# A fitted model's guesses for materials that may not exist (not calculations)

a-Sb<sub>55</sub>B<sub>8</sub>Te<sub>19</sub>Se<sub>18</sub> | ML-r2SCAN (remark: a learned potential made the glass) | static dielectric constant: 37
a-Pb<sub>7</sub>B<sub>34</sub>Se<sub>59</sub> | ML-r2SCAN (remark: a learned potential made the glass) | static dielectric constant: 10
amorphous Fe44Te33Al23 oxide | ML-r2SCAN (remark: a learned potential made the glass) | static dielectric constant: 14
a-(Al<sub>2</sub>O<sub>3</sub>)<sub>0.48</sub>(SiO<sub>2</sub>)<sub>0.4</sub>(La<sub>2</sub>O<sub>3</sub>)<sub>0.12</sub> | ML-r2SCAN (remark: a learned potential made the glass) | static dielectric constant: 10
a-(TiO<sub>2</sub>)<sub>0.71</sub>(Nb<sub>2</sub>O<sub>5</sub>)<sub>0.252</sub>(Ta<sub>2</sub>O<sub>5</sub>)<sub>0.039</sub> | ML-r2SCAN (remark: a learned potential made the glass) | static dielectric constant: 28
amorphous Ge35Sb11Te11Se43 | ML-r2SCAN (remark: a learned potential made the glass) | static dielectric constant: 22
a-Ge<sub>8</sub>Sb<sub>44</sub>Te<sub>48</sub> | ML-r2SCAN (remark: a learned potential made the glass) | static dielectric constant: 42
a-(In<sub>2</sub>O<sub>3</sub>)<sub>0.755</sub>(Ga<sub>2</sub>O<sub>3</sub>)<sub>0.132</sub>(ZrO<sub>2</sub>)<sub>0.113</sub> | ML-r2SCAN (remark: a learned potential made the glass) | static dielectric constant: 16
a-(Ta<sub>2</sub>O<sub>5</sub>)<sub>0.681</sub>(ZnO)<sub>0.319</sub> | ML-r2SCAN (remark: a learned potential made the glass) | static dielectric constant: 19
amorphous Al63B18Na13Sr6 oxide | ML-r2SCAN (remark: a learned potential made the glass) | static dielectric constant: 7.4
a-Si<sub>0.9</sub>Zr<sub>0.1</sub>O<sub>1.24</sub>N<sub>0.507</sub> | ML-r2SCAN (remark: a learned potential made the glass) | static dielectric constant: 6.1
a-Ga<sub>0.8</sub>Y<sub>0.2</sub>O<sub>0.982</sub>N<sub>0.345</sub> | ML-r2SCAN (remark: a learned potential made the glass) | static dielectric constant: 14
a-(GeO<sub>2</sub>)<sub>0.765</sub>(In<sub>2</sub>O<sub>3</sub>)<sub>0.235</sub> | ML-r2SCAN (remark: a learned potential made the glass) | static dielectric constant: 11
a-(BaO)<sub>0.532</sub>(Al<sub>2</sub>O<sub>3</sub>)<sub>0.156</sub>(SiO<sub>2</sub>)<sub>0.312</sub> | ML-r2SCAN (remark: a learned potential made the glass) | static dielectric constant: 11
amorphous Si78Mg18B4 oxynitride with 15% N | ML-r2SCAN (remark: a learned potential made the glass) | static dielectric constant: 5.5
a-(ZrO<sub>2</sub>)<sub>0.883</sub>(La<sub>2</sub>O<sub>3</sub>)<sub>0.117</sub> | ML-r2SCAN (remark: a learned potential made the glass) | static dielectric constant: 24
a-(WO<sub>3</sub>)<sub>0.857</sub>(P<sub>2</sub>O<sub>5</sub>)<sub>0.109</sub>(Al<sub>2</sub>O<sub>3</sub>)<sub>0.034</sub> | ML-r2SCAN (remark: a learned potential made the glass) | static dielectric constant: 9
amorphous Sb17Ge10Se73 | ML-r2SCAN (remark: a learned potential made the glass) | static dielectric constant: 14
a-Si<sub>68</sub>H<sub>32</sub> (at.%, mass density 1.958 g cm⁻³) | ML-r2SCAN (remark: a learned potential made the glass) | static dielectric constant: 11
a-Al<sub>0.55</sub>Si<sub>0.28</sub>Y<sub>0.17</sub>O<sub>0.72</sub>N<sub>0.613</sub> | ML-r2SCAN (remark: a learned potential made the glass) | static dielectric constant: 11
a-Si<sub>0.69</sub>Ba<sub>0.31</sub>O<sub>0.742</sub>N<sub>0.632</sub> | ML-r2SCAN (remark: a learned potential made the glass) | static dielectric constant: 10
amorphous La44Hf36W20 oxide | ML-r2SCAN (remark: a learned potential made the glass) | static dielectric constant: 20
amorphous La70Zr21Hf9 oxide | ML-r2SCAN (remark: a learned potential made the glass) | static dielectric constant: 26
melt-quenched amorphous silicon calcium aluminum boron oxynitride (Ca/(Si+Ca+Al+B) = 0.31, Al/(Si+Ca+Al+B) = 0.15, B/(Si+Ca+Al+B) = 0.1, N/(N+O) = 0.1) | ML-r2SCAN (remark: a learned potential made the glass) | static dielectric constant: 8